AgNiCoO4 [P2/c]; ML-r²SCAN; hole mass: 2.34 m_e
C9H14Se4O4 [P21]; ML-r2SCAN+rVV10; hole mass: 6.1 m_e
Mg3CdTe4 [P-4m2]; ML-r2SCAN+rVV10; hole mass: 0.91 m_e
Li6UCoCuSe3S5 [C2/c]; ML-r²SCAN; hole mass: 2.70 m_e
Zn3Sb2P4 [Pc]; ML-r2SCAN+rVV10; hole mass: 0.38 m_e
Ca5Y3Co3V5O24 [P1]; ML-r2SCAN+U; hole mass: 10.3 m_e
CsCaMnCl5 [C2/c]; ML-r2SCAN+U+rVV10; hole mass: 6.6 m_e
SrMgZn2O4 [P212121]; ML-r²SCAN; hole mass: 3.23 m_e
I8H5ZnAg2O2 [P-1]; ML-r2SCAN+rVV10; hole mass: 1.90 m_e
GdSeF [P-6m2]; ML-r²SCAN; hole mass: 0.72 m_e
Bi14MoO24 [P1]; ML-r²SCAN; hole mass: 8.1 m_e
Ba3TiMo2S9 [C2]; ML-r2SCAN+U; hole mass: 1.75 m_e
FePdBr6 [C2/c]; ML-r2SCAN+U+rVV10; hole mass: 4.5 m_e
AlVFe2Cl4O4 [Pmn21]; ML-r2SCAN+U; hole mass: 18.8 m_e
ZrTiCo4O10 [Cmcm]; ML-r2SCAN+U; hole mass: 4.6 m_e
BiSi2Se6 [P21/c]; ML-r2SCAN+rVV10; hole mass: 2.12 m_e
Ba4P2WO12 [R3m]; ML-r²SCAN; hole mass: 5.9 m_e
RbSn2Pt2I5Cl4 [C2/m]; ML-r2SCAN+rVV10; hole mass: 1.29 m_e
Cd7ZnNHTe8 [P1]; ML-r2SCAN+rVV10; hole mass: 0.90 m_e
Cs2BaNb2O7 [C2/m]; ML-r²SCAN; hole mass: 3.7 m_e
AlInSnO5 [P2/m]; ML-r2SCAN+rVV10; hole mass: 3.07 m_e
Ba2GdTaO6 (barium gadolinium tantalum oxide) [Fm-3m]; ML-r²SCAN; hole mass: 2.09 m_e
C17H14Cu2I2NNb [P-1]; ML-r2SCAN+rVV10; hole mass: 8.4 m_e
Ba15Sc6Co4O30 [P2221]; ML-r²SCAN; hole mass: 16.9 m_e
Ca3Hf9Al6Sn2O34 [P2]; ML-r²SCAN; hole mass: 6.9 m_e
RbK2BiBr6 [R3]; ML-r2SCAN+rVV10; hole mass: 12.8 m_e
Cs2SrH4 [I4/mmm]; ML-r²SCAN; hole mass: 1.32 m_e
Zn2Mn3O8 [P4332]; ML-r2SCAN+U; hole mass: 6.7 m_e
PbLuNpO6 [P-31c]; ML-r2SCAN+U; hole mass: 2.39 m_e
MgHgSnF6 [P312]; ML-r2SCAN+U; hole mass: 1.41 m_e
Mg3V2O8 (magnesium orthovanadate) [Cmce]; ML-r²SCAN; hole mass: 3.6 m_e
CuAs2F8 [C2/m]; ML-r2SCAN+U; hole mass: 5.7 m_e